Machine-learning estimates for possibly hypothetical materials.

| crystal | symmetry | method | crystal binding energy relative to isolated atoms [eV per atom] |
|---|---|---|---|
| Bi$_2$FeTe$_5$ | #2 | ML-r²SCAN+rVV10 | 2.95 |
| TaTi$_5$Mn$_5$VBi$_4$ | #217 | ML-DFT-r2SCAN | 3.92 |
| Ba$_4$Se$_3$O | #221 | ML-r²SCAN+rVV10 | 4.90 |
| CaPtIrSi$_2$ | #119 | ML-DFT-r2SCAN | 5.87 |
| Na2BaTe4 | Immm | ML-DFT-r2SCAN | 2.93 |
| Ca$_2$Rh$_5$BiB$_2$ | #127 | ML-DFT-r2SCAN | 5.18 |
| ZnGe$_6$Ir$_2$Au$_4$ | #13 | ML-DFT-r2SCAN | 4.17 |
| ordered HfGa$_{1.5}$Al$_{1.5}$ | #47 | ML-DFT-r2SCAN | 4.39 |
| TlBa$_2$Sb | #164 | ML-DFT-r2SCAN | 3.09 |
| CeTe$_2$ | #129 | ML-r²SCAN+rVV10 | 4.61 |
| Mg$_2$ZrTi$_2$SnN$_4$ | #12 | ML-DFT-r2SCAN | 5.45 |
| Cs$_2$CeMgSe$_4$ | #8 | ML-r²SCAN+rVV10 | 3.98 |
| Sc$_2$NiPd$_3$ | #123 | ML-DFT-r2SCAN | 4.88 |
| Sc$_2$TiZn$_8$ | #71 | ML-DFT-r2SCAN | 2.50 |
| SrLaMg$_2$As$_4$ | #166 | ML-DFT-r2SCAN | 3.59 |
| Cs$_2$Rb$_3$Si$_2$Te$_2$H$_9$ | #4 | ML-r²SCAN+rVV10 | 2.67 |